All values below are estimates from a machine-learned model of what the named method would give, not calculations or measurements. Some random noise has been added.

The ML-r2SCAN prediction for the work of separation (relaxed, with the impurity staying on whichever surface gives the lower energy) of the interface between Au(111) and OsO2(110) (rutile structure) containing S at 1 monolayer coverage (remark: not checked against measurements) is 0.5 J/m2.
Our ML-r2SCAN estimate of the relaxed separation work for the interface between Os(0001) and PbF2(110) (fluorite structure) containing 11.2 B atoms per square nanometre (remark: not checked against measurements) is 1.1 J/m2.
The ML-r2SCAN+rVV10 result for the work of separation (relaxed, with the impurity staying on whichever surface gives the lower energy) of an overlayer of Cu(001) on rutile-type SnO2(110) with 7.0 Ti atoms per square nanometre at the buried interface (remark: this method failed a lab check: a work of adhesion's change between two substrates) is about 1.5 J/m2.
With exchange and correlation described by ML-r2SCAN, the relaxed separation work for Cu(111) bonded to ilmenite-type ZnTiO3(0001) with 10.5 atoms/nm² of C in between (remark: not checked against measurements) is 0.4 J/m2.
ML-r2SCAN+rVV10 puts the relaxed work of separation for Rh(111) in contact with rutile-type IrO2(101) across an interface containing an amount of C equivalent to 3/4 ML (remark: this method has passed no lab check, and failed one on pairs that react) at 3.3 J/m².
For the work of separation after relaxation of an overlayer of Bi(0001) on Ti2N(111) (anti-rutile structure) with O at an areal density of 2.3 nm^-2 at the buried interface (remark: this method has passed no lab check, and failed one on pairs that react), ML-r2SCAN+rVV10 yields about 0.5 J/m².
If ML-r2SCAN+rVV10 is used for Ni(001)/Ga2O3(010) (β-gallia structure) with an amount of N equivalent to 2/3 ML between film and substrate (remark: this method failed a lab check: a work of adhesion's change between two substrates), the resulting work of separation (relaxed, with the impurity staying on whichever surface gives the lower energy) is 0.9 J/m2.
Applied to the interface between Ag(111) and baddeleyite-type ZrO2(-111) containing 3.8 atoms of O per square nanometre (remark: this method failed a lab check: a work of adhesion's change between two substrates), ML-r2SCAN+rVV10 gives the relaxed work of separation as 1.1 J/m2.
In the case of a layer of Sn(100) on a substrate of fluorite-type CaF2(111) with 3.5e14 atoms/cm² of F sandwiched between them (remark: this method failed a lab check: a work of adhesion's change between two substrates), the interfacial work of separation from ML-r2SCAN+rVV10 is 0.4 J/m2.
ML-r2SCAN+rVV10 predicts the relaxed work of separation (impurity left on the energetically preferred surface) for Cu(111) deposited over 1.4e15 atoms/cm² of F on YF3(010) (β-YF3 structure) (remark: this method failed a lab check: a work of adhesion's change between two substrates) to be about 0.4 J/m2.
Property: relaxed work of separation (impurity left on the energetically preferred surface); system: the Ce(001)/Zr-ended ZrB2(0001) (aluminium diboride structure) interface after the addition of 1.2e15 atoms/cm² of O (remark: not checked against measurements); ML-r2SCAN value: 2.8 J/m².
ML-r2SCAN predicts the relaxed work of separation for an overlayer of Ce(001) on C40-type TaSi2(10-11) with Zr at an areal density of 5.4 nm^-2 at the buried interface (remark: not checked against measurements) to be 2.0 J/m2.
The short answer is that the ML-r2SCAN work of separation for AlF3(01-12) (rhombohedral trifluoride structure) covered first with S at a dose of 1.2e15 cm^-2 and then with Au(001) (remark: not checked against measurements) is 0.2 J/m2.
This section concerns the Tl(0001)/TiC(001) (rock salt structure) junction incorporating 6.0e14 atoms/cm² of H (remark: not checked against measurements), whose relaxed interfacial work of separation in ML-r2SCAN is 0.3 J/m2.
We consider the interface between Ta(110) and TiAl-ended antiperovskite-type Ti3AlN(001) containing 7.4e14 atoms/cm² of Cr (remark: this method has passed no lab check, and failed one on pairs that react), for which the ML-r2SCAN+rVV10 relaxed work of separation is about 4.2 J/m².
